ML-r²SCAN+rVV10 gives monoclinic Cu3Te2O6Cl2 [C2/m] (remark: without LO-TO splitting) a top zone-centre optical mode of 800 cm⁻¹.

ML-r²SCAN+rVV10 gives monoclinic BiMnSe2Br [C2/m] (remark: without LO-TO splitting) a top zone-centre optical mode of 209 cm⁻¹.

ML-r²SCAN predicts that orthorhombic MgH2 [Ibam] (remark: without LO-TO splitting) has a top zone-centre optical mode of 1532 cm⁻¹.

ML-r²SCAN gives Ac2AlSi2 [R32] (remark: without LO-TO splitting) a top zone-centre optical mode of 358 cm⁻¹.

ML-r²SCAN predicts that monoclinic AsOF [P21] (remark: without LO-TO splitting) has a top zone-centre optical mode of 775 cm⁻¹.

ML-HSE06 gives SrLaInO4 [Pmc21] (remark: without LO-TO splitting) a top zone-centre optical mode of 626 cm⁻¹.

ML-r²SCAN gives MgMo2S4 [Imm2] (remark: without LO-TO splitting) a top zone-centre optical mode of 430 cm⁻¹.

ML-r²SCAN+rVV10 predicts that orthorhombic LiYTeSe [Cmm2] (remark: without LO-TO splitting) has a top zone-centre optical mode of 315 cm⁻¹.

ML-r²SCAN+rVV10 gives cubic La5ZnSe8 [F-43m] (remark: without LO-TO splitting) a top zone-centre optical mode of 188 cm⁻¹.

ML-r²SCAN predicts that rhombohedral Mg2BIrO6 [R3] (remark: without LO-TO splitting) has a top zone-centre optical mode of 970 cm⁻¹.

ML-r²SCAN predicts that ScRuGa [Pnma] (remark: without LO-TO splitting) has a top zone-centre optical mode of 271 cm⁻¹.

ML-r²SCAN+rVV10 gives hexagonal CaSb [P-62m] (remark: without LO-TO splitting) a top zone-centre optical mode of 217 cm⁻¹.

ML-r²SCAN predicts that monoclinic Sc12NaRb3O20 [P21/c] (remark: without LO-TO splitting) has a top zone-centre optical mode of 748 cm⁻¹.

ML-r²SCAN predicts that cubic SrRa2TeO6 [Fm-3m] (remark: without LO-TO splitting) has a top zone-centre optical mode of 737 cm⁻¹.

ML-r²SCAN+rVV10 predicts that tetragonal TcRbFrCl3F3 [I4/mmm] (remark: without LO-TO splitting) has a top zone-centre optical mode of 544 cm⁻¹.

ML-r²SCAN+U gives monoclinic Ba5Ge2C3O15 [C2] (remark: without LO-TO splitting) a top zone-centre optical mode of 1436 cm⁻¹.

ML-r²SCAN gives InGe7F32 [I-43m] (remark: without LO-TO splitting) a top zone-centre optical mode of 762 cm⁻¹.

ML-r²SCAN+rVV10 predicts that orthorhombic Bi2ScMg2 [Ibam] (remark: without LO-TO splitting) has a top zone-centre optical mode of 251 cm⁻¹.

ML-r²SCAN predicts that hexagonal PtGe [P6/mmm] (remark: without LO-TO splitting) has a top zone-centre optical mode of 232 cm⁻¹.

ML-r²SCAN gives orthorhombic RhVAs [Pnma] (remark: without LO-TO splitting) a top zone-centre optical mode of 295 cm⁻¹.

ML-r²SCAN+U predicts that K2BaPu3O12 [P1] (remark: without LO-TO splitting) has a top zone-centre optical mode of 829 cm⁻¹.

ML-r²SCAN predicts that tetragonal Sn6O [P42/mmc] (remark: without LO-TO splitting) has a top zone-centre optical mode of 382 cm⁻¹.

ML-r²SCAN gives rhombohedral V2NbMn9S18 [R3m] (remark: without LO-TO splitting) a top zone-centre optical mode of 379 cm⁻¹.

ML-r²SCAN predicts that tetragonal RbHCl2 [I4/mcm] (remark: without LO-TO splitting) has a top zone-centre optical mode of 1105 cm⁻¹.